Machine-learning estimates, not calculations

fcc Ag, interstitial He atom / estimated r2SCAN / hopping barrier for long-range diffusion: 0.12 eV
YOF (R-3m), diffusing Lu interstitials in the +3 charge state, rhombohedral / estimated r2SCAN / migration barrier: 2.29 eV
Y2O3 (Ia-3), P migration by the interstitial mechanism, bixbyite, charge -1 / surrogate r2SCAN / migration enthalpy: 1.34 eV
cuprite Cu2O, +4 state of Si_int / estimated r2SCAN / hopping barrier for long-range diffusion: 1.25 eV
Al (Fm-3m), vacancy-mediated Se diffusion, fcc, on Al's site, paired with a vacancy of Al / surrogate r2SCAN / migration energy: 1.09 eV
rhombohedral LiTaO3, interstitial S atoms with charge -2 / surrogate r2SCAN / energy barrier for diffusion (excluding formation): 1.11 eV
La2O3 (P-3m1), Co atom at an interstitial site carrying total charge +2, hexagonal / ML-predicted r2SCAN / diffusion barrier: 1.06 eV
Hf0.5Zr0.5O2 in hafnia's polar orthorhombic form, with Hf and Zr in alternate (001) planes, 0 state of Fe in interstitial configuration / ML-predicted HSE06 / activation energy for migration: 1.5 eV
SiC, -2 state of interstitially diffusing S, 4H / ML-r2SCAN / kinetic barrier to long-range diffusion: 1.55 eV
GaAs (F-43m), F(As) diffusing via V(As) with charge -1, zinc-blende / surrogate HSE06 / migration barrier: 2.62 eV
Si3N4, 0 state of interstitial Ta atoms, β-phase / ML-HSE06 / migration barrier: 1.02 eV
ZrN, Mg_Zr with a neighbouring V_Zr, rock-salt / ML-r2SCAN / migration barrier: 3.59 eV
GaSb, Sr substituting Ga and migrating via a Ga vacancy, q = -4, zinc-blende / ML-estimated r2SCAN / migration barrier: 2.25 eV
WSe2 (P63/mmc), La in interstitial configuration [+3], bulk 2H / ML-r2SCAN / migration barrier: 1.56 eV
MgO, As on interstitial sites in the +1 charge state, rock-salt / estimated r2SCAN / migration barrier: 1.03 eV
ZnO (P63mc), mobile interstitial Ti [+4], wurtzite / ML-estimated HSE06 / kinetic barrier to long-range diffusion: 1.5 eV
garnet Y3Al5O12, N_int with charge -3 / surrogate r2SCAN / migration enthalpy: 1.37 eV
β-Ga2O3, mobile interstitial C carrying total charge -2 / ML-HSE06 / migration barrier: 1.62 eV
hafnon, HfSiO4, Mn interstitial with charge +1 / ML-HSE06 / migration barrier: 0.59 eV
SiO2 (P3221), H migration by the interstitial mechanism, α-quartz, charge +1 / estimated r2SCAN / migration barrier: 0.48 eV
Ge (Fd-3m), Ta substituting Ge and migrating via a Ge vacancy with charge 0, diamond-cubic / ML-HSE06 / migration barrier: 1.76 eV
InP, mobile interstitial Ni in the 0 charge state, zinc-blende / surrogate HSE06 / migration energy: 0.72 eV
SnO2 (P42/mnm), As migration by the vacancy mechanism, rutile, on O's site, paired with a vacancy of O, charge -1 / ML-predicted r2SCAN / hopping barrier for long-range diffusion: 3.02 eV
TiN, Li_N bound to a nearest-neighbour N vacancy, rock-salt / surrogate r2SCAN / migration barrier: 3.15 eV